Task: estimate the ML-r2SCAN+rVV10 result for P6422 TaSi2(10-11) deposited on P6/mmm BaAg5(0001) (remark: this method failed a lab check).
Answer: work per unit area to separate the interface into two free surfaces 2.20 J m⁻²

Task: estimate the ML-r2SCAN+rVV10 result for Immm Sr2PdO3(001) deposited on Fd-3m MgCu2(111), fit 4 (remark: this method failed a lab check).
Answer: work per unit area to separate the interface into two free surfaces 1.53 J m⁻²

Q: What does ML-r2SCAN+rVV10 give for C2/m CuAl(10-1) deposited on R-3m PtCoO2(0001) (remark: this method failed a lab check)?
A: The work per unit area to separate the interface into two free surfaces is 6.05 J m⁻².

Q: What does ML-r2SCAN+rVV10 give for C2/m HgCdO2(100) deposited on R-3m CdCN2(01-12) (remark: this method failed a lab check)?
A: The work per unit area to separate the interface into two free surfaces is 0.64 J m⁻².

Q: What does ML-r2SCAN+rVV10 give for Fm-3m Au(100) deposited on P63mc BeO(10-10) (remark: this method failed a lab check)?
A: The work per unit area to separate the interface into two free surfaces is 0.68 J m⁻².

Task: estimate the ML-r2SCAN+rVV10 result for P63/mmc Zr(10-10) deposited on Pmc21 InGaN2(110) [wurtzite (10-10)] (remark: this method failed a lab check).
Answer: work per unit area to separate the interface into two free surfaces 4.05 J m⁻²

Q: What does ML-r2SCAN+rVV10 give for Pnma SrH2(100) deposited on I4/mmm Dy2O2Te(101) (remark: this method failed a lab check)?
A: The work per unit area to separate the interface into two free surfaces is 1.05 J m⁻².

Task: estimate the ML-r2SCAN+rVV10 result for P42/mnm Ti2N(110) deposited on P42/nmc ZrO2(100) (remark: this method failed a lab check).
Answer: work per unit area to separate the interface into two free surfaces 2.90 J m⁻²

Q: What does ML-r2SCAN+rVV10 give for P-3m1 HfS2(0001) deposited on Fd-3m HfW2(111) (remark: this method failed a lab check)?
A: The work per unit area to separate the interface into two free surfaces is 2.22 J m⁻².

Q: What does ML-r2SCAN+rVV10 give for R-3m NiBr2(0001) deposited on Imm2 SrSi6N8(010) (remark: this method failed a lab check)?
A: The work per unit area to separate the interface into two free surfaces is 0.23 J m⁻².

Task: estimate the ML-r2SCAN+rVV10 result for Fm-3m BaS(100) on F-43m CuCl(110) (remark: this method failed a lab check).
Answer: work per unit area to separate the interface into two free surfaces 0.60 J m⁻²

Q: What does ML-r2SCAN+rVV10 give for Fm-3m Th(100) on Cmcm YSi(001) (remark: this method failed a lab check)?
A: The work per unit area to separate the interface into two free surfaces is 2.08 J m⁻².

Q: What does ML-r2SCAN+rVV10 give for Pnma Fe3C(110) deposited on Pnma SrGd2O4(001) (remark: this method failed a lab check)?
A: The work per unit area to separate the interface into two free surfaces is 1.61 J m⁻².

Task: estimate the ML-r2SCAN+rVV10 result for Fm-3m RbCl(100) deposited on Fm-3m CeO2(110) (remark: this method failed a lab check).
Answer: work per unit area to separate the interface into two free surfaces 0.50 J m⁻²

Task: estimate the ML-r2SCAN+rVV10 result for P4/nmm Bi2OS2(001) deposited on R-3c Al2O3(01-12), fit 2 (remark: this method failed a lab check).
Answer: work per unit area to separate the interface into two free surfaces 0.69 J m⁻²

Q: What does ML-r2SCAN+rVV10 give for Im-3m W(111) on Fm-3m LaTe(100) (remark: this method failed a lab check)?
A: The work per unit area to separate the interface into two free surfaces is 2.30 J m⁻².

Task: estimate the ML-r2SCAN+rVV10 result for P6/mmm YGa2(10-11) deposited on P-3m1 PtSe2(0001) (remark: this method failed a lab check).
Answer: work per unit area to separate the interface into two free surfaces 0.99 J m⁻²

Task: estimate the ML-r2SCAN+rVV10 result for Fm-3m Co2MnSi(211) deposited on P63/mmc MnTe(10-10) (remark: this method failed a lab check).
Answer: work per unit area to separate the interface into two free surfaces 1.77 J m⁻²

Q: What does ML-r2SCAN+rVV10 give for Imma BaAg2(112) deposited on C2/m Nb6C5(110) (remark: this method failed a lab check)?
A: The work per unit area to separate the interface into two free surfaces is 2.11 J m⁻².

Q: What does ML-r2SCAN+rVV10 give for Pnma GdScO3(110) deposited on R3m InSe(0001) (remark: this method failed a lab check)?
A: The work per unit area to separate the interface into two free surfaces is 0.37 J m⁻².

Task: estimate the ML-r2SCAN+rVV10 result for R-3m RbYS2(0001) deposited on Fm-3m ThO2(111), fit 2 (remark: this method failed a lab check).
Answer: work per unit area to separate the interface into two free surfaces 0.19 J m⁻²

Task: estimate the ML-r2SCAN+rVV10 result for Fm-3m BaSe(100) deposited on Fddd TiSi2(111) (remark: this method failed a lab check).
Answer: work per unit area to separate the interface into two free surfaces 0.59 J m⁻²

Task: estimate the ML-r2SCAN+rVV10 result for Pm-3m LaSn3(111) deposited on Pnma NiGe(001) (remark: this method failed a lab check).
Answer: work per unit area to separate the interface into two free surfaces 1.74 J m⁻²

Task: estimate the ML-r2SCAN+rVV10 result for R-3m As(0001) deposited on P41212 TeO2(100) (remark: this method failed a lab check).
Answer: work per unit area to separate the interface into two free surfaces 0.22 J m⁻²